formula	space group	functional	mean acoustic wave velocity [km s⁻¹]
Y3Zn2CoCu2Te5	I-4m2	ML-r2SCAN+rVV10	2.4
hexagonal La<sub>3</sub>AlZnPdRh<sub>3</sub>	P-62m, no. 189	ML-r2SCAN	2.1
YZr2Bi	Cmcm	ML-r2SCAN	2.5
HfNiAu4	P4/mmm	ML-r2SCAN	1.7
triclinic BeN<sub>2</sub>S<sub>2</sub>	P-1, no. 2	ML-r2SCAN+rVV10	2.9
cubic BiSbF<sub>6</sub>	Fm-3m, no. 225	ML-r2SCAN	2.1
monoclinic CrSTe	C2/m, no. 12	ML-r2SCAN	2.1
Sc4SnAl3	R-3m	ML-r2SCAN	3.5
trigonal Tl<sub>4</sub>In<sub>2</sub>S<sub>5</sub>	P31m, no. 157	ML-HSE06+D3	1.5
cubic MgPdCu<sub>4</sub>	F-43m, no. 216	ML-r2SCAN	2.9
tetragonal MnNi<sub>6</sub>Sn	P4/mmm, no. 123	ML-r2SCAN	3.4
tetragonal Ba<sub>3</sub>Ca<sub>4</sub>LaZn<sub>4</sub>	I4mm, no. 107	ML-r2SCAN	2.0
hexagonal Y<sub>5</sub>Cu	P-62m, no. 189	ML-r2SCAN	2.6
TaVS2Br2	R-3m	ML-r2SCAN+rVV10	2.1
ZrMn4Ga8	I4/mmm	ML-r2SCAN	3.1
triclinic Zr<sub>6</sub>InSi<sub>14</sub>	P-1, no. 2	ML-r2SCAN	4.7
Mg3Zn4Al2	C2/m	ML-r2SCAN	2.9
tetragonal Ti<sub>2</sub>AlSi<sub>3</sub>	P4mm, no. 99	ML-r2SCAN	5.8
monoclinic Ba<sub>8</sub>RhPd<sub>2</sub>	C2/m, no. 12	ML-r2SCAN	1.3
orthorhombic Zr<sub>5</sub>ScGa<sub>3</sub>Fe<sub>4</sub>Si	Fddd, no. 70	ML-r2SCAN	3.4
monoclinic C<sub>10</sub>H<sub>11</sub>ClN<sub>2</sub>O<sub>2</sub>S	C2/c, no. 15	ML-r2SCAN+rVV10	2.1
Ti6Zn23Pt	Fm-3m	ML-r2SCAN	3.1
hexagonal Y<sub>5</sub>Sc	P-62m, no. 189	ML-r2SCAN	2.9
monoclinic C<sub>16</sub>H<sub>12</sub>Cu<sub>2</sub>HgI<sub>4</sub>N<sub>2</sub>S	C2/c, no. 15	ML-r2SCAN+rVV10	1.5